rhombohedral Na2CuY3 intermetallic (R-3m), (01-12) face by ML-r2SCAN -> specific surface energy 0.57 J m⁻²
Ag2Cr2ZrSe6 (P-31m), neutral Cr vacancy, Cr-rich by ML-r2SCAN -> E_form 3.19 eV
Pd8SbAs2 (C2/m) by ML-r2SCAN -> B0 149 GPa
melt-quenched amorphous Si–Sc–O–N (29.2 at.% Si, 9.2 at.% Sc, 40.7 at.% O and 21 at.% N) by ML-r2SCAN (remark: a learned potential made the glass) -> predicted bandgap energy with band tails included 3.17 eV
interface between BeCo and diamond (100) by ML-r2SCAN -> interface energy per unit area 3.54 J m⁻²
monoclinic CdIn4As4Se (Cm) by ML-r2SCAN -> predicted bandgap 0.20 eV
monoclinic ZrSn2F8 (zirconium tin fluoride) (C2/m) by ML-r²SCAN and r²SCAN+rVV10 -> high-frequency relative permittivity 2.86
monoclinic MgB2SnN4 (Pc), neutral nitrogen vacancy (V_N), μ_N at the N-rich limit by ML-r2SCAN -> E_form 2.71 eV
monoclinic MnLa7Br16Cl8 (Cm) by ML-r²SCAN+U+rVV10 -> ΔEf -2.25 eV atom⁻¹
CdSnAs2 (110) (I-42d)/AlInAs2 (112) (P-4m2) [zincblende (110)] interface, fit 2 by ML-r²SCAN+rVV10 with HSE06 band edges -> barrier height for holes going from CdSnAs2 to AlInAs2 0.22 eV
orthorhombic Y7In7NiGe13 (yttrium indium nickel germanide) (Cmcm) by ML-r2SCAN -> ΔEf -0.54 eV atom⁻¹
orthorhombic VP2S6 (Fdd2) by ML-r²SCAN+rVV10 -> mh* 5.9 m_e